Estimates from a network trained on simulations for materials that may not exist (not calculations)

[ML-r²SCAN, with HSE06's ε∞] Y3InO6 in Cmcm: static relative permittivity = 13.1
[ML-r²SCAN+U and HSE06] Sm6Ga5Fe5O24 in P-1: static relative permittivity = 22.5
[ML-r²SCAN and r²SCAN+rVV10] Cs2K2CdSb2 in R-3m: static relative permittivity = 8.4
[ML-r²SCAN+rVV10] Cs4Ac3NbTe8 in P1: static relative permittivity = 12.2